Within an ML model of a dielectric-dependent hybrid+SOC, the SrTiO3/SrZr0.75Sn0.25O3 heterojunction on LaGaO3(001) (remark: this method failed a lab check) is found to have a band offset VBM(SrTiO3) − VBM(SrZr0.75Sn0.25O3) of 0.8 eV.
AgNbO3/PbSnO3 on Y0.5Bi0.5Sc0.75Lu0.25O3(001) was studied in an ML model of a dielectric-dependent hybrid+SOC (remark: this method failed a lab check), where its band offset VBM(AgNbO3) − VBM(PbSnO3) equals 0.2 eV.
the β-(In0.25Ga0.75)2O3/β-(Al0.75Ga0.25)2O3 heterojunction on β-Al0.5In0.5GaO3(010) was studied in an ML model of a dielectric-dependent hybrid+SOC (remark: this method failed a lab check), where its band offset VBM(β-In0.5Ga1.5O3) − VBM(β-Al1.5Ga0.5O3) equals 0.2 eV.
Within an ML model of a dielectric-dependent hybrid+SOC, the β-(Sc0.375Ga0.625)2O3/β-(Al0.75In0.25)2O3 heterojunction on β-Al0.5Ga1.5O3(−201) (remark: this method failed a lab check) is found to have a band offset VBM(β-Sc0.75Ga1.25O3) − VBM(β-Al1.5In0.5O3) of 0.0 eV.
β-Al1.25In0.5Ga0.25O3/β-In0.25Ga1.75O3 on β-Al0.75Ga1.25O3(001) was studied in an ML model of a dielectric-dependent hybrid+SOC (remark: this method failed a lab check), where its band offset VBM(β-Al1.25In0.5Ga0.25O3) − VBM(β-In0.25Ga1.75O3) equals -0.1 eV.
the NaTaO3/LaAl0.5Y0.5O3 heterojunction on PbSnO3(001) was studied in an ML model of a dielectric-dependent hybrid+SOC (remark: this method failed a lab check), where its band offset VBM(NaTaO3) − VBM(LaAl0.5Y0.5O3) equals 0.1 eV.
Within an ML model of a dielectric-dependent hybrid+SOC, NaSbO3/KTaO3 on NaSbO3(001) (remark: this method failed a lab check) is found to have a band offset VBM(NaSbO3) − VBM(KTaO3) of -0.7 eV.
the PbHfO3/Ba0.5Pb0.5Sn0.5Ti0.5O3 heterojunction on Ba0.5Pb0.5Zr0.5Sn0.5O3(001) was studied in an ML model of a dielectric-dependent hybrid+SOC (remark: this method failed a lab check), where its band offset VBM(PbHfO3) − VBM(Ba0.5Pb0.5Sn0.5Ti0.5O3) equals 0.5 eV.